compound & space group & theory & remark & result \\
\hline
amorphous La95Nb5 oxide & - & ML-r²SCAN with HSE06's shift & a learned potential made the glass; this method failed a lab check & predicted E$_{Tauc}$ 4.70 eV \\
monoclinic ordered Sr$_{0.5}$Ca$_{0.5}$Ga$_2$I$_8$ & P2$_1$/c & ML-r²SCAN+rVV10 & - & predicted electronic band gap 2.78 eV \\